Q: What does ML-r²SCAN+rVV10 give for Ge and Hf on each other's sites in RaHf3Ge2Se11 (space group P-6) (charge: 0)?
A: The energy to exchange two nearby atoms is 1.33 eV.

Q: What does ML-r2SCAN give for the Eu_Cd–Cd_Eu double antisite in Cs3Eu4CdMo8O32 (space group #1) (charge: 0)?
A: The energy to exchange two nearby atoms is 0.49 eV.

Q: What does ML-r2SCAN give for the Co_Fe–Fe_Co double antisite in FeCo10B3 (space group #225) (charge: 0)?
A: The energy to exchange two nearby atoms is -0.07 eV.

Task: estimate the ML-r2SCAN result for the Ag_Hf–Hf_Ag double antisite in Hf4Nb3Ag6 (space group #160) (charge: 0).
Answer: energy to exchange two nearby atoms 0.83 eV